crystal	space group	case	theory	remark	result
rhombohedral K<sub>3</sub>Ag<sub>3</sub>P<sub>2</sub>	R-3m, #166	K interstitial (K<sub>i</sub>)	ML-r2SCAN+rVV10 with HSE06 band edges	further charges may be stable	(0/+) defect level above the top of the valence band 1.77 eV
cubic BaPt<sub>4</sub>Se<sub>12</sub>	Im-3, #204	Ba diffusion via vacancies, path: the easiest	ML-r2SCAN on a learned potential's paths	-	migration energy barrier 3.05 eV
tetragonal neodymium oxyfluoride	P4/nmm, #129	O interstitial (O<sub>i</sub>)	ML-r2SCAN with HSE06 band edges	further charges may be stable; 4f levels left out	(−/0) defect level above the top of the valence band 2.35 eV
TaP (001)/cubic La<sub>2</sub>O<sub>3</sub> (110) stack	-	-	ML-r2SCAN+rVV10 with HSE06 band edges	this method failed a lab check	n-type Schottky barrier 0.94 eV
tetragonal Pt<sub>3</sub>Mg<sub>2</sub>	P4/m, #83	(121)-oriented surface	ML-RPBE	-	ΔE_CO* (RPBE) -1.72 eV
AgMg (110) in contact with baddeleyite-type ZrO<sub>2</sub> (111)	-	-	ML-r2SCAN+rVV10	this method failed a lab check	work of separation (WoS) 1.01 J/m²
monoclinic SrS<sub>2</sub>F<sub>10</sub>	C2/c, #15	-	ML-r2SCAN and r2SCAN+rVV10	-	high-frequency relative permittivity 2.27
BaZn4GeP2O12	P1	Si on P's site	ML-r2SCAN with HSE06 band edges	further charges may be stable	(−/0) defect level above the top of the valence band 1.67 eV
BaFe2Se4	Pmmn	(010) surface	ML-r²SCAN	-	surface energy γ 0.28 J/m²
rhombohedral Ni<sub>3</sub>Rh<sub>3</sub>S<sub>8</sub>	R-3m, #166	-	ML-HSE06	-	predicted E<sub>gap</sub> 0.00 eV
hexagonal LaMg<sub>4</sub>Cu	P-62m, #189	(11-20)-oriented surface	ML-RPBE	-	S adsorption energy (RPBE) -2.89 eV
amorphous Si94Co6 oxide	-	-	ML-r2SCAN+rVV10	a learned potential made the glass	E-modulus 68 GPa